A fitted model's guesses for materials that may not exist

According to ML-DFT-r2SCAN, Sc11Sb3O24 (P1) has a shear modulus of 85 GPa. At the ML-DFT-r2SCAN level, BaNFeO6 (P312) shows a hole mass of 8.2 m_e. According to ML-r2SCAN+rVV10 with HSE06 band edges, Ta3N5(011) with a Nb(110) overlayer has an electron barrier of 0.17 eV. According to ML-DFT-r2SCAN, the (01-11) surface of SrMg2Sb2 (P-3m1) has an adsorption energy of H by r2SCAN of 1.16 eV.